Output of a DFT surrogate (not simulated directly)

| Formula | Space group | System | Theory | Remark | Result |
|---|---|---|---|---|---|
| Y₃In₃Sn₅Te₉S₆ | C2 | - | ML-r2SCAN | - | CBM effective mass 0.55 m0 |
| polar orthorhombic hafnia-structured HfO₂(210) with a TiAl(101) overlayer | - | - | ML-r²SCAN+rVV10 with HSE06 band edges | - | Schottky barrier height for electrons 1.85 eV |
| glassy Al₀.₅₄La₀.₃Y₀.₁₆Ox | - | - | ML-r²SCAN with HSE06's shift | a learned potential made the glass; this method failed a lab check | predicted optical gap E_opt from Tauc extrapolation 5.81 eV |
| C₁₂H₁₆AgClN₄O₆ (102) | P4̄2₁c | from the bulk band edges | ML-HSE06 | - | ionization potential 6.45 eV |